Surrogate-model predictions

Task: estimate the ML-predicted hybrid DFT (HSE06) result for Hf-site In neighboring Hf-site Mo in monoclinic HfO2 in No. 14.
Answer: pair binding energy for In_{Hf}^{0} + Mo_{Hf}^{2+} -> (In_{Hf}-Mo_{Hf})^{2+} (positive means attraction) 0.16 eV

Q: What does estimated hybrid DFT (HSE06) give for Si-site Au neighboring Si-site B in beta-SiC?
A: The pair binding energy for Au_{Si}^{2-} + B_{Si}^{-} -> (Au_{Si}-B_{Si})^{3-} (positive means attraction) is -0.58 eV.

Task: estimate the surrogate hybrid DFT (HSE06) result for Ba on Ga's site next to interstitial K in wurtzite GaN in P63mc (remark: shallow levels aren't counted).
Answer: (+/0) thermodynamic transition level above the valence band edge 0.66 eV